# Machine-learning estimates for known or invented materials

Crystal, Symmetry, Case, Theory, Remark, Result
NbNp6O8, "Fm-3m, no. 225", -, ML-r²SCAN, -, modulus of rigidity 66 GPa
"Ga0.5Al0.5P–AlP0.25As0.75 heterointerface, strained to Si (110)", -, -, ML-HSE06 with spin–orbit coupling, this method failed a lab check, conduction band offset of AlAs0.75P0.25 with respect to Al0.5Ga0.5P -0.25 eV
amorphous Ge53Ga9Te38, -, -, ML-r2SCAN+rVV10, a learned potential made the glass, Young modulus 42.4 GPa
Yb2Al4In4Ir, P2/c, -, ML-r²SCAN, -, room-temperature resistivity 30.5 μΩ cm
"β-Al0.25In0.25Ga1.5O3–β-In0.5Al1.5O3 heterointerface, strained to β-Ga2O3 (010)", -, -, an ML model of a dielectric-dependent hybrid with spin–orbit coupling, this method failed a lab check, valence band offset of β-Al0.25In0.25Ga1.5O3 with respect to β-Al1.5In0.5O3 0.24 eV
"crystalline Ta3ScN4 gate electrode on a-HfO2, with 4.5 interfacial O atoms per nm²", -, -, ML-r²SCAN, a learned potential made the glass, ideal work of separation with unrelaxed surfaces 4.95 J m-2
C3H7N3O3S, "P4/mmm, no. 123", (001) face, ML-r²SCAN, -, ionization potential 5.68 eV
WSe2 monolayer channel with an a-La0.8Zr0.2O1.6 dielectric, -, -, ML-r2SCAN with hybrid band edges, a learned potential made the glass; this method failed a lab check, "conduction band offset (CBO, barrier for electrons) 2.98 eV"
Al74O14N7H5 glass (density 2.040 g/cm³), -, -, ML-r²SCAN, a learned potential made the glass, εs 12.4
amorphous Si73Y20Al7 oxynitride with 23% N, -, -, ML-HSE06, a learned potential made the glass, estimated band gap including tail states 4.74 eV
Si5PdBe4Zn3, "P4_1, no. 76", (001) face, "ML-BEEF-vdW, on RPBE's structures", -, BEEF-vdW hydrogen adsorption energy E_ads -0.04 eV
Na4TaSb11O32, "Fmmm, no. 69", -, ML-HSE06, -, estimated energy band gap 2.94 eV
"In0.5625Al0.4375As0.5Sb0.5–In0.375Ga0.625As0.8125Sb0.1875 heterointerface, strained to GaSb (001)", -, -, ML-HSE06 with spin–orbit coupling, this method failed a lab check, valence band offset of In0.5625Al0.4375As0.5Sb0.5 with respect to In0.375Ga0.625As0.8125Sb0.1875 -0.17 eV
HgMg4Se5, "P2_1, no. 4", (100) face, ML-r2SCAN+rVV10, -, ionization potential 6.41 eV
Ti2Ta4NbCr11, "I4/mmm, no. 139", -, ML-r²SCAN, -, estimated energy band gap 0.00 eV
monolayer BiOI on 1T-TaSe2, -, -, ML-r2SCAN+rVV10 with HSE06 band edges, this method failed a lab check, electron barrier height 0.20 eV
CaInNO5, "C2/c, no. 15", -, ML-r²SCAN, -, hole mass 3.4 m₀
Im-3 IrP3(100) on F-43m InP(100), -, -, ML-r2SCAN+rVV10 with HSE06 band edges, -, valence band offset of IrP3 with respect to InP 1.34 eV
Ti4Sc3Mo2, "P-1, no. 2", (212) face, ML-GGA-PBEsol, -, work function Φ 3.82 eV
Ba2Ca(BO3)2, "C2/m, no. 12", -, ML-r2SCAN+rVV10, -, effective mass of electrons 0.78 m₀
MgHgZn2O4, "I-42m, no. 121", -, ML-GW (G₀W₀@HSE06), -, estimated energy band gap 2.44 eV
KBa5Hf5TaO18, "Pmmm, no. 47", -, ML-r²SCAN, -, bulk modulus B0 171 GPa
K2CuGaS3, "C2/m, no. 12", -, ML-r²SCAN, -, effective mass of electrons 0.36 m₀
"Nb2O5-SiO2-TiO2 glass (18.2 mol% SiO2 and 16.5 mol% TiO2, balance Nb2O5)", -, -, ML-r2SCAN+rVV10, a learned potential made the glass, ΔEf -2.89 eV per atom
"GeTe(100) (Fm-3m)/BaTiSi3O9(0001) (P-6c2) stack, fit 2", -, -, ML-r2SCAN+rVV10 with HSE06 band edges, -, valence band offset of GeTe with respect to BaTiSi3O9 3.76 eV
Ni3P(110) (I-4) on top of MoS2(0001) (P6_3/mmc), -, -, ML-r2SCAN+rVV10 with HSE06 band edges, this method failed a lab check, electron barrier height 0.56 eV
Ba2BiNbO6, "Fm-3m, no. 225", -, ML-r²SCAN, -, effective mass of electrons 0.85 m₀
Mn2Tl3As2, "I4/mmm, no. 139", -, ML-LDA, -, estimated energy band gap 0.00 eV
BaMgTe2, "R-3m, no. 166", (10-14) face, ML-r2SCAN+rVV10, -, ionization potential 4.57 eV
crystalline Zr3Mo gate electrode on a-Al2O3, -, -, ML-r²SCAN, a learned potential made the glass, ideal work of separation with unrelaxed surfaces 3.84 J m-2
CaYZn10, "Pmmm, no. 47", -, ML-r²SCAN, -, modulus of rigidity 51 GPa
magnesium dimolybdate, "P-1, no. 2", "(101) face, from the bulk band edges", ML-r²SCAN, -, ionization potential 8.74 eV